Neural-network predictions for real and hypothetical materials (not calculations).

[ML-HSE06 + SOC] germanium/Si0.59375Ge0.28125Sn0.125 heterostructure, coherently strained to (001)-oriented Si0.125Ge0.875 (remark: this method failed a lab check): conduction band discontinuity ΔEc (positive if higher in the second layer) = -0.23 eV
[ML-HSE06 + SOC] In0.625Ga0.375As0.875Sb0.125/Al0.25Ga0.75As0.5Sb0.5 heterostructure, coherently strained to (001)-oriented In0.25Al0.75Sb (remark: this method failed a lab check): conduction band discontinuity ΔEc (positive if higher in the second layer) = 0.59 eV
[ML-HSE06 + SOC] InxAl1−xP (x = 0.8125)/In0.875Al0.125As0.75Sb0.25 heterostructure, coherently strained to (110)-oriented InP (remark: this method failed a lab check): conduction band discontinuity ΔEc (positive if higher in the second layer) = -0.32 eV
[ML-HSE06 + SOC] zinc sulfide/HgxZn1−xS (x = 0.125) heterostructure, coherently strained to (001)-oriented GaAs (remark: this method failed a lab check): conduction band discontinuity ΔEc (positive if higher in the second layer) = -0.35 eV
[ML-HSE06 + SOC] gallium antimonide/Al0.3125Ga0.6875P0.625Sb0.375 heterostructure, coherently strained to (110)-oriented Ge (remark: this method failed a lab check): conduction band discontinuity ΔEc (positive if higher in the second layer) = 0.20 eV
[ML-HSE06 + SOC] InxGa1−xAs (x = 0.125)/ZnxMg1−xTe (x = 0.6875) heterostructure, coherently strained to (001)-oriented GaAs (remark: this method failed a lab check): conduction band discontinuity ΔEc (positive if higher in the second layer) = 0.66 eV
[ML-HSE06 + SOC] In0.6875Ga0.3125As0.125P0.875/AlAs0.125P0.875 on GaAs(001) (remark: this method failed a lab check): conduction band discontinuity ΔEc (positive if higher in the second layer) = -0.16 eV
[ML-HSE06 + SOC] HgxZn1−xSe (x = 0.5)/InxAl1−xP (x = 0.5625) heterostructure, coherently strained to (001)-oriented Zn0.4375Cd0.5625Se (remark: this method failed a lab check): conduction band discontinuity ΔEc (positive if higher in the second layer) = 1.05 eV
[ML-HSE06 + SOC] In0.6875Ga0.3125As/In0.5Al0.0625Ga0.4375As on InP(001) (remark: this method failed a lab check): conduction band discontinuity ΔEc (positive if higher in the second layer) = 0.18 eV
[ML-HSE06 + SOC] CdTe/CdS0.375Te0.625 on InSb(001) (remark: this method failed a lab check): conduction band discontinuity ΔEc (positive if higher in the second layer) = -0.34 eV
[ML-HSE06 + SOC] ZnxCd1−xSe (x = 0.375)/Al0.125Ga0.875As0.9375Sb0.0625 heterostructure, coherently strained to (001)-oriented InP (remark: this method failed a lab check): conduction band discontinuity ΔEc (positive if higher in the second layer) = 0.18 eV
[ML-HSE06 + SOC] gallium arsenide/In0.25Al0.5Ga0.25P heterostructure, coherently strained to (001)-oriented InP (remark: this method failed a lab check): conduction band discontinuity ΔEc (positive if higher in the second layer) = 0.28 eV